Estimates for ideal, clean interfaces

| Compound | Method | Remark | W_sep [J m-2] |
|---|---|---|---|
| P-3m1 PtSe2(0001) on R-3m Ba3As2O8(0001) | estimated r²SCAN+rVV10 | this method failed a lab check: work of separation | 0.28 |
| lithium niobate (11−20) covered by potassium(110) | estimated r²SCAN+rVV10 | this method failed a lab check: a work of adhesion's change between two substrates | 0.91 |
| Nb3Te(110) [Pm-3n] on an indium antimonide (110) [F-43m] substrate | estimated r²SCAN+rVV10 | this method failed a lab check: work of separation | 2.87 |
| hafnium monosilicide (110) [Pnma] on a protactinium nitride (111) [Fm-3m] substrate | estimated r²SCAN+rVV10 | - | 2.73 |